| Crystal | Method | Remark | CBO (second layer − the first layer) [eV] |
|---|---|---|---|
| Zn0.9375Mg0.0625S0.0625Se0.9375/GaAs0.8125P0.1875 on GaAs(110) | ML-HSE06+SOC | this method failed a lab check | -0.01 |
| Si₀.₁₂₅Ge₀.₈₇₅/In₀.₃₁₂₅Al₀.₆₈₇₅As₀.₅₆₂₅Sb₀.₄₃₇₅ heterojunction grown on Ge(110) | ML-HSE06+SOC | this method failed a lab check | -0.09 |
| GaAs/In₀.₅Al₀.₄₃₇₅Ga₀.₀₆₂₅P heterojunction grown on AlP(001) | ML-HSE06+SOC | this method failed a lab check | -0.27 |
| In₀.₆₈₇₅Al₀.₃₁₂₅P/In₀.₀₆₂₅Al₀.₉₃₇₅As₀.₇₅P₀.₂₅ heterojunction grown on GaAs(110) | ML-HSE06+SOC | this method failed a lab check | -0.11 |
| In₀.₁₂₅Ga₀.₈₇₅As/ZnSe heterojunction grown on InP(001) | ML-HSE06+SOC | this method failed a lab check | 0.46 |
| Al₀.₈₁₂₅Ga₀.₁₈₇₅N/ZnO heterojunction grown on Al₀.₅Ga₀.₅N(101̄0) | ML-HSE06+SOC | this method failed a lab check | -1.28 |
| In₀.₃₁₂₅Ga₀.₆₈₇₅As₀.₃₇₅P₀.₆₂₅/GaAs heterojunction grown on GaAs(001) | ML-HSE06+SOC | this method failed a lab check | -0.06 |
| In0.4375Ga0.5625P/In0.375Al0.625P on GaAs0.9375P0.0625(001) | ML-HSE06+SOC | this method failed a lab check | -0.15 |
| Si₀.₇₅Ge₀.₂₅/Si₀.₄₆₈₇₅Ge₀.₄₆₈₇₅Sn₀.₀₆₂₅ heterojunction grown on In₀.₂₅Ga₀.₇₅As(001) | ML-HSE06+SOC | this method failed a lab check | 0.33 |
| InAs/In0.5Al0.5P on In0.8125Al0.1875P(001) | ML-HSE06+SOC | this method failed a lab check | 0.79 |
| ZnS₀.₀₆₂₅Te₀.₉₃₇₅/In₀.₁₂₅Al₀.₈₇₅Sb heterojunction grown on CdSe(001) | ML-HSE06+SOC | this method failed a lab check | -0.03 |
| GaAs/In₀.₄₃₇₅Al₀.₃₇₅Ga₀.₁₈₇₅As heterojunction grown on GaAs(001) | ML-HSE06+SOC | this method failed a lab check | 0.00 |